ML-HSE06 gives K2B4O7 (P-43n) an estimated band gap of 6.89 eV.
ML-DD-r2SCANH with spin-orbit coupling predicts that the bismuth aluminum niobium oxide BiAl7Nb8O32 (Cm) has an estimated band gap of 4.84 eV.